1. Al(111) on Sn-ended CaSnO3(010) (orthorhombic perovskite structure): ML-r2SCAN+rVV10 with HSE06 band edges electron barrier 0.64 eV
2. thallium(0001)/scandium disilicate (110) (thortveitite structure) interface: ML-r2SCAN+rVV10 with HSE06 band edges electron barrier 1.53 eV
3. nickel(111)/Ca-terminated calcium titanate (010) (orthorhombic perovskite structure) interface: ML-r2SCAN+rVV10 with HSE06 band edges electron barrier 1.08 eV
4. tungsten(110)/lithium oxide (111) (antifluorite structure) interface: ML-r2SCAN+rVV10 with HSE06 band edges electron barrier 5.04 eV
5. rhodium(001)/zirconia(210) (polar orthorhombic hafnia structure) interface: ML-r2SCAN+rVV10 with HSE06 band edges electron barrier 2.47 eV
6. ruthenium(0001)/zinc gallate (001) (spinel structure) interface: ML-r2SCAN+rVV10 with HSE06 band edges electron barrier 1.16 eV
7. rhodium(001)/magnesium titanate (0001) (ilmenite structure) interface: ML-r2SCAN+rVV10 with HSE06 band edges electron barrier 1.98 eV
8. gold(001)/tin dioxide (110) (rutile structure) interface: ML-r2SCAN+rVV10 with HSE06 band edges electron barrier -0.04 eV
9. Au(111) on Li2SiO3(100) (lithium metasilicate structure): ML-r2SCAN+rVV10 with HSE06 band edges electron barrier 4.54 eV
10. titanium aluminide (101)/yttrium orthosilicate (001) (X2 oxyorthosilicate structure) interface: ML-r2SCAN+rVV10 with HSE06 band edges electron barrier 2.40 eV
11. magnesium(0001)/magnesium orthosilicate (100) (olivine structure) interface: ML-r2SCAN+rVV10 with HSE06 band edges electron barrier 2.28 eV
12. Pb(001) on Al2SiO5(101) (andalusite structure): ML-r2SCAN+rVV10 with HSE06 band edges electron barrier 2.52 eV
13. iridium(111)/lithium oxide (111) (antifluorite structure) interface: ML-r2SCAN+rVV10 with HSE06 band edges electron barrier 5.47 eV
14. vanadium(110)/strontium oxide (110) (rock salt structure) interface: ML-r2SCAN+rVV10 with HSE06 band edges electron barrier 0.50 eV
15. scandium trialuminide (111)/titanium dioxide (110) (brookite structure) interface: ML-r2SCAN+rVV10 with HSE06 band edges electron barrier 0.25 eV
16. Mo(110) on C(001) (diamond structure): ML-r2SCAN+rVV10 with HSE06 band edges electron barrier 4.25 eV
17. copper(001)/yttrium tantalate (010) (M′-fergusonite structure) interface: ML-r2SCAN+rVV10 with HSE06 band edges electron barrier 1.03 eV
18. palladium(001)/carbon(111) (diamond structure) interface: ML-r2SCAN+rVV10 with HSE06 band edges electron barrier 3.92 eV
19. Al3Sc(111) on YF3(001) (β-YF3 structure): ML-r2SCAN+rVV10 with HSE06 band edges electron barrier 3.48 eV
20. Al(111) on SrO(110) (rock salt structure): ML-r2SCAN+rVV10 with HSE06 band edges electron barrier 0.76 eV
21. rhodium(111)/tellurium dioxide (101) (paratellurite structure) interface: ML-r2SCAN+rVV10 with HSE06 band edges electron barrier 1.91 eV
22. rhenium(0001)/lead tungstate (101) (scheelite structure) interface: ML-r2SCAN+rVV10 with HSE06 band edges electron barrier 1.70 eV
23. cadmium(0001)/potassium bromide (110) (rock salt structure) interface: ML-r2SCAN+rVV10 with HSE06 band edges electron barrier 2.27 eV
24. Ni(001) on CdF2(111) (fluorite structure): ML-r2SCAN+rVV10 with HSE06 band edges electron barrier 0.48 eV